# Properties predicted by machine learning for materials that may not exist

We ran ML-r2SCAN on Al1 Ni12 Sr3 [P4/mmm, tetragonal] and found that its ħω_p is 2.82 eV.
When Ti4 Zr5 [P6/mmm, hexagonal] is calculated with ML-r2SCAN, the ħω_p is 2.63 eV.
When Ca4 Ge1 Pd3 Zn4 [Pnma, orthorhombic] is calculated with ML-r2SCAN, the ħω_p is 3.31 eV.
We ran ML-r2SCAN on Ca1 In5 Ni2 [Immm, orthorhombic] and found that its ħω_p is 4.63 eV.
We ran ML-r2SCAN on Hg9 Se8 [Fm-3m, cubic] and found that its ħω_p is 2.01 eV.
We ran ML-r2SCAN on Er2 Pd3 Rh1 Si3 Te2 [P4mm, tetragonal] and found that its ħω_p is 3.76 eV.
We ran ML-r2SCAN on Ca1 Mo4 Pt1 Sn2 Ta6 [P4/nmm, tetragonal] and found that its ħω_p is 3.18 eV.
We ran ML-r2SCAN on Ge3 La1 N1 Zr3 [Fm-3m, cubic] and found that its ħω_p is 2.21 eV.
We ran ML-r2SCAN on Ba3 Co6 Ga4 La6 [Amm2, orthorhombic] and found that its ħω_p is 1.44 eV.
We ran ML-r2SCAN+rVV10 on As1 Bi3 Y4 [Fd-3m, cubic] and found that its ħω_p is 1.77 eV.
When P6 Pd7 Sr2 [P-421m, tetragonal] is calculated with ML-r2SCAN, the ħω_p is 3.28 eV.
When Ba4MoAu2 [Ima2] is calculated with ML-r2SCAN, the ħω_p is 1.68 eV.